Properties predicted by machine learning for materials that may not exist (not calculations).

[ML-r2SCAN+rVV10] amorphous Ba-doped Nb2O5 (8 cation % Ba) (remark: a learned potential made the glass): E-modulus = 62 GPa
[ML-r2SCAN+rVV10] amorphous germanium-tellurium-selenium (31 at.% Ge, 37 at.% Te and 32 at.% Se) (remark: a learned potential made the glass): E-modulus = 18.9 GPa